ML-r2SCAN gives CoGa<sub>14</sub>Mn<sub>3</sub>La<sub>3</sub>Sr<sub>6</sub> [F222] a plasma energy ħω_p of 1.82 eV. ML-r2SCAN predicts that VTi<sub>5</sub>C<sub>3</sub>N<sub>3</sub> [C2/m] has a plasma energy ħω_p of 4.22 eV. ML-r2SCAN gives NiCrW<sub>2</sub> [Immm] a plasma energy ħω_p of 4.45 eV. ML-r2SCAN predicts that In<sub>3</sub>Ti<sub>2</sub> [Cmcm] has a plasma energy ħω_p of 2.31 eV. ML-r2SCAN predicts that Au<sub>3</sub>Rh<sub>2</sub>Y [P6/mmm] has a plasma energy ħω_p of 3.86 eV. ML-r2SCAN predicts that Sc2MgNbC [P4/mmm] has a plasma energy ħω_p of 3.30 eV. ML-r2SCAN gives PtCoMo<sub>3</sub>N [I4<sub>1</sub>/acd] a plasma energy ħω_p of 2.19 eV. ML-r2SCAN+rVV10 gives Nb<sub>2</sub>TaBi<sub>2</sub>S<sub>6</sub> [R32] a plasma energy ħω_p of 2.70 eV. ML-r2SCAN gives Ir<sub>2</sub>Nb<sub>3</sub>Mg<sub>2</sub> [C2/m] a plasma energy ħω_p of 3.44 eV. ML-r2SCAN gives GaNi<sub>12</sub>B<sub>10</sub>AsPd<sub>12</sub> [Immm] a plasma energy ħω_p of 3.02 eV. ML-r2SCAN gives PdNi<sub>2</sub>Ta [I4/mmm] a plasma energy ħω_p of 4.34 eV. ML-r2SCAN gives Os<sub>2</sub>YB<sub>2</sub> [P4/nmm] a plasma energy ħω_p of 3.82 eV.